Learned estimates of DFT results for possibly hypothetical materials (not calculations)

We ran ML-r2SCAN on Y3RhMg2Sn3 in P3m1 and found that its imaginary part of the interband dielectric function at 0.75 eV is 19.2.

We ran ML-r2SCAN on Ga2 Ge14 Hf1 Nb10 Sc8 in C2/m and found that its imaginary part of the interband dielectric function at 0.75 eV is 35.7.

We ran ML-r2SCAN on Fe2 Ir4 Mn3 Rh3 in P4/mmm and found that its imaginary part of the interband dielectric function at 0.75 eV is 75.

We ran ML-r2SCAN on Al2 Ni1 Zr1 in P4/mmm and found that its imaginary part of the interband dielectric function at 0.75 eV is 37.6.

We ran ML-r2SCAN+rVV10 on Bi1 Te2 Y3 in Immm and found that its imaginary part of the interband dielectric function at 0.75 eV is 3.31.

When Bi2 Ir1 in Pa-3 is calculated with ML-r2SCAN+rVV10, the imaginary part of the interband dielectric function at 0.75 eV is 30.4.

When Hf1 Mn1 Ru2 in P4/mmm is calculated with ML-r2SCAN, the imaginary part of the interband dielectric function at 0.75 eV is 32.4.

We ran ML-r2SCAN on Au1 Hf1 Ni4 Si2 Y1 in I4/mmm and found that its imaginary part of the interband dielectric function at 0.75 eV is 33.7.

When YRh3Ni2 in P6/mmm is calculated with ML-r2SCAN, the imaginary part of the interband dielectric function at 0.75 eV is 75.

We ran ML-r2SCAN on Co1 Ru2 Ta1 in Fm-3m and found that its imaginary part of the interband dielectric function at 0.75 eV is 47.5.

We ran ML-r2SCAN on Al11 Cr1 Hf10 Ti10 in P4/mmm and found that its imaginary part of the interband dielectric function at 0.75 eV is 49.0.

When Sc5GaPt4 in P4/mmm is calculated with ML-r2SCAN, the imaginary part of the interband dielectric function at 0.75 eV is 28.4.